Neural-network predictions for possibly hypothetical materials (not calculations):

ML-r²SCAN run on Mg2Co2H (space group P4/mmm) finished: solar-weighted absorptance of an optically thick sample = 47.6 %